| compound | symmetry | method | lowest plasmon excitation energy [eV] |
|---|---|---|---|
| P5FeGe2 | Pbam | ML-r²SCAN | 20.1 |
| Cd2InCu | Cmcm | ML-r2SCAN+rVV10 | 10.5 |
| Sr2RhTe2 | I4/mmm | ML-r²SCAN | 5.9 |
| ErTa6Nb6NiCl4 | P-62m | ML-r²SCAN | 19.1 |
| Zn4PtBi | C2/c | ML-r²SCAN | 12.9 |
| Mg3Al3Sn2 | Cmcm | ML-r²SCAN | 13.6 |
| Mg2La6Al | R-3m | ML-r²SCAN | 10.5 |
| Sr2MgCu2 | C2/m | ML-r²SCAN | 8.3 |
| Mg8Ni2Ga | Cm | ML-r²SCAN | 12.2 |
| V2ZnAl3 | R-3m | ML-r²SCAN | 17.3 |
| RuAgPd2 | P4/mmm | ML-r²SCAN | 9.3 |
| Mg3CuAl3Si2 | P-62m | ML-r²SCAN | 15.6 |
| Rh3Ge2P4 | C2/m | ML-r²SCAN | 21.0 |
| YRh2Ge2 | I4/mmm | ML-r²SCAN | 15.7 |
| Mg4Ga12AgAu3 | R-3m | ML-r²SCAN | 13.0 |
| Nb5Cu6Pd2Pb | P21212 | ML-r²SCAN | 14.8 |